# Machine-learning estimates for known or invented materials (not simulated directly)

## alpha-neodymium metaborate, 300 K
ML-r2SCAN results
lattice contribution to thermal conductivity in the isotopically pure limit: 5.9 W/mK